Approximate values: calculated results with some random noise added.

The approximate r2SCAN+rVV10 data give the work of separation for orthorhombic platinum silicide (100) deposited on cubic cobalt(110) as 3.57 J/m².
Estimated hole barrier from the lower sheet into the upper for InOCl on BN (remark: this method failed a lab check: barrier for holes) (approximate r2SCAN+rVV10 with HSE06 band edges): 1.88 eV.
With exchange and correlation described by approximate DFT-HSE06, the transition level below conduction band (0/-1) for B on Mg's site next to Li on Mg's site in MgO (Fm-3m) is 0.26 eV.
According to approximate DFT-r2SCAN, the activation energy of diffusion for vacancy-mediated Re diffusion on the Ir sublattice in fcc iridium equals 4.79 eV.
At the approximate DFT-HSE06 level, the transition level below conduction band (+1/0) for the vacancy–Ge complex (V_C–Ge_Si) in 4H-silicon carbide is 0.9 eV.
The table lists the approximate DFT-HSE06 segregation energy (from the interior of Ge) for Be in place of Ge or Si at the interface of Ge on Si(001) (1.69×10¹⁴ per cm²) as 0.25 eV.
At the approximate r2SCAN+rVV10 with HSE06 band edges level, the electron barrier from the lower sheet into the upper for SnSe2 on SnS2 is -0.56 eV.
The approximate r2SCAN+rVV10 with HSE06 band edges number for the conduction offset (film less substrate) of Amm2 BaTiO3(010) on P42/mnm Bi2MgO6(110) is 3.1 eV.
For the transition level below conduction band (+1/0) of the Li–Mn complex (Li_i–Mn_Ga) in alpha-gallium nitride, approximate DFT-HSE06 yields 2.09 eV.
Result for interfacial Sc occupying Al or Ga lattice sites in the Al0.25Ga0.75N/GaN(0001) heterostructure (2.85×10¹⁴ per cm²), approximate DFT-r2SCAN level, segregation energy (from the interior of GaN): about -0.09 eV.
Checked the approximate DFT-r2SCAN migration barrier (in all three dimensions) for Cr migration by the vacancy mechanism in Ta (Im-3m, bcc, on Ta's site, paired with a vacancy of Ta) and got 1.6 eV.
This section concerns the P–F complex (P_N–F_N) in wurtzite gallium nitride, whose binding energy (positive if they attract) (between neutral defects) in approximate DFT-HSE06 is 1.19 eV.
The approximate r2SCAN (Ansatz, on VASP's structure, k points: 4) functional places the shift of the electron barrier for substitutional P on Si site 1 (1 Ni and 3 Si neighbors) in the film of the amorphous Ni0.50Si0.50/Si contact (sample 3) at -0.04 eV.
The value we adopt for the approximate DFT-HSE06 migration barrier (along [0 0 1]) of Sn migration by the interstitial mechanism in HfSiO4 (I41/amd, zircon-type, charge 0) (remark: The lowest form's or the saddle's largest moves, in the smaller cell and then in HSE06, add up to over 0.8 Å, so HSE06's value is less sure) is 0.4 eV.
Next is the Ta–C complex (Ta_Hf–C_O) in orthorhombic hafnium oxide (Pca21, No. 29) (remark: some electrons of C_O–Ta_Hf(-5) may be the host's own; C_O–Ta_Hf(-5) may not be converged), where approximate DFT-HSE06 puts the transition level below conduction band (-3/-5) at about 0.9 eV.
Within the approximate DFT-HSE06 approximation, the metastable transition level below conduction band (-2/-3) for Ge on Zr's site next to interstitial O in monoclinic ZrO2 (P21/c) takes the value about 0.22 eV.
The approximate HSE06+SOC number for the electron barrier from the first layer into the second of the junction between silicon and SiGe (Ge content 43.75%) on a (001) Si substrate is about 0.12 eV.
If approximate DFT-r2SCAN is used for vacancy-mediated Si diffusion on the Cu sublattice in fcc copper, the resulting solute-vacancy binding energy (positive if they attract) is 0.10 eV.
